Surrogate-model predictions

ML-estimated HSE run on h-boron nitride (space group P63/mmc, No. 194), silicon–niobium complex (Si_B–Nb_B) (remark: shallow levels aren't counted) finished: transition level ε(3+/2+) measured from the VBM = 0.8 eV
ML-HSE run on monoclinic hafnia (space group P21/c, No. 14), nickel–zirconium complex (Ni_i–Zr_Hf) (remark: shallow levels aren't counted) finished: transition level ε(-/2-) measured down from the CBM = 0.26 eV
estimated HSE run on cubic gallium(III) arsenide, sulfur–iron complex (S_As–Fe_Ga) finished: binding energy (Fermi energy at the valence band edge, energy cost of separating the pair) = 0.23 eV
ML-HSE run on diamond-cubic germanium, phosphorus–potassium complex (P_Ge–K_Ge) finished: binding energy (K_Ge^0 + P_Ge^+ ⇌ (K_Ge–P_Ge)^+, energy cost of separating the pair) = 1.05 eV
ML-HSE run on rutile GeO2 (space group P42/mnm), C on Ge's site next to interstitial C finished: binding energy (Fermi energy at the conduction band edge, energy cost of separating the pair) = 2.76 eV
ML-HSE run on zinc blende aluminum arsenide (space group F-43m, No. 216), niobium–chlorine complex (Nb_Al–Cl_As) (remark: shallow levels aren't counted) finished: transition level ε(0/-) measured from the VBM = 2.02 eV
ML-predicted HSE run on 2H-tungsten disulphide, vacancy–chlorine complex (V_W–Cl_S) (remark: shallow levels aren't counted) finished: transition level ε(0/-) measured from the VBM = 0.31 eV
ML-predicted HSE run on α-aluminum oxide, iron–carbon complex (Fe_Al–C_Al) finished: binding energy (C_Al^- + Fe_Al^- ⇌ (C_Al–Fe_Al)^2-, energy cost of separating the pair) = 0.97 eV
ML-predicted HSE run on β-Si3N4 (space group P63/m), Mn on Si's site next to Si on N's site (remark: shallow levels aren't counted) finished: transition level ε(2-/3-) measured from the VBM = 4.86 eV
surrogate HSE run on bixbyite scandia (space group Ia-3, No. 206), hafnium interstitial migration, q = +4 finished: migration barrier = 2.38 eV
estimated HSE run on wurtzite GaN (space group P63mc), Cd on Ga's site next to Te on N's site (remark: shallow levels aren't counted) finished: transition level ε(3+/2+) measured from the VBM = 0.07 eV
surrogate HSE run on w-aluminum nitride, oxygen–nickel complex (O_i–Ni_i) (remark: shallow levels aren't counted) finished: transition level ε(+/0) measured from the VBM = 2.18 eV
ML-HSE run on 2H-tungsten diselenide, hafnium–boron complex (Hf_W–B_W) (remark: shallow levels aren't counted) finished: transition level ε(2-/3-) measured down from the CBM = 0.31 eV
surrogate HSE run on hexagonal lanthana (space group P-3m1, No. 164), sodium–barium complex (Na_i–Ba_La) finished: binding energy (neutral pair from neutral constituents, energy cost of separating the pair) = 4.75 eV
ML-HSE run on cubic magnesia (MgO) (space group Fm-3m, No. 225), sodium–zirconium complex (Na_i–Zr_Mg) (remark: shallow levels aren't counted) finished: transition level ε(2+/+) measured from the VBM = 4.97 eV
estimated HSE run on monoclinic IGZO (InGaZnO4) (space group P2/m, No. 10), silicon–nitrogen complex (Si_Zn–N_O), ordered alloy structure finished: binding energy (N_O^3+ + Si_Zn^2+ ⇌ (N_O–Si_Zn)^5+, energy cost of separating the pair) = -1.93 eV
ML-HSE run on diamond (carbon), fluorine–phosphorus complex (F_i–P_C) finished: binding energy (neutral pair from neutral constituents, energy cost of separating the pair) = 5.78 eV
ML-HSE run on zinc blende gallium(III) phosphide, nickel–yttrium complex (Ni_i–Y_Ga) (remark: shallow levels aren't counted) finished: transition level ε(2+/+) measured down from the CBM = 2.17 eV
ML-estimated HSE run on wurtzite zinc(II) oxide (space group P63mc, No. 186), silicon–nitrogen complex (Si_O–N_O) finished: binding energy (N_O^+ + Si_O^2+ ⇌ (N_O–Si_O)^3+, energy cost of separating the pair) = 2.99 eV
ML-HSE run on diamond cubic silicon (space group Fd-3m, No. 227), manganese–potassium complex (Mn_i–K_i) (remark: shallow levels aren't counted) finished: transition level ε(2+/+) measured from the VBM = 0.68 eV
estimated HSE run on zinc blende boron arsenide, rhenium–rhenium complex (Re_B–Re_B) finished: binding energy (Re_B^+ + Re_B^+ ⇌ (Re_B–Re_B)^2+, energy cost of separating the pair) = 0.28 eV
surrogate HSE run on 4H-silicon carbide (space group P63mc, No. 186), antimony–fluorine complex (Sb_Si–F_Si) finished: binding energy (F_Si^+ + Sb_Si^+ ⇌ (F_Si–Sb_Si)^2+, energy cost of separating the pair) = 0.37 eV
estimated HSE run on monoclinic ordered Hf0.5Zr0.5O2 (space group Pc, No. 7), vacancy–lanthanum complex (V_Zr–La_Zr), ordered alloy structure finished: binding energy (neutral pair from neutral constituents, energy cost of separating the pair) = 1.23 eV
ML-predicted HSE run on quartz (silicon dioxide) (space group P3221, No. 154), niobium–aluminum complex (Nb_Si–Al_Si) finished: binding energy (neutral pair from neutral constituents, energy cost of separating the pair) = 4.39 eV
surrogate HSE run on rutile stannic oxide (space group P42/mnm, No. 136), vacancy–chlorine complex (V_Sn–Cl_O) (remark: shallow levels aren't counted) finished: transition level ε(2+/+) measured from the VBM = 0.83 eV
ML-HSE run on bixbyite In2O3 (space group Ia-3), P on O's site next to a vacancy of In (remark: shallow levels aren't counted) finished: transition level ε(+/0) measured from the VBM = 2.46 eV
estimated HSE run on alpha-stannous oxide (space group P4/nmm, No. 129), chlorine–carbon complex (Cl_O–C_O) finished: binding energy (C_O^0 + Cl_O^+ ⇌ (C_O–Cl_O)^+, energy cost of separating the pair) = 0.31 eV
ML-predicted HSE run on HfSiO4 (space group I41/amd), Zn on Si's site next to interstitial Na finished: binding energy (Zn_Si^- + Na_i^+ ⇌ (Zn_Si–Na_i)^0, energy cost of separating the pair) = 0.9 eV
estimated HSE run on cubic yttria (space group Ia-3, No. 206), nitrogen–molybdenum complex (N_O–Mo_Y) (remark: shallow levels aren't counted) finished: transition level ε(-/2-) measured from the VBM = 5.34 eV
ML-estimated HSE run on monoclinic zirconium dioxide (space group P21/c, No. 14), hydrogen–selenium complex (H_i–Se_O) (remark: shallow levels aren't counted) finished: transition level ε(+/-) measured from the VBM = 4 eV
ML-estimated HSE run on rhombohedral LAO (space group R-3c, No. 167), nitrogen–germanium complex (N_O–Ge_Al) finished: binding energy (neutral pair from neutral constituents, energy cost of separating the pair) = 3.6 eV
surrogate HSE run on zircon (ZrSiO4), lithium–beryllium complex (Li_Zr–Be_Zr) (remark: shallow levels aren't counted) finished: transition level ε(0/-) measured from the VBM = 0.94 eV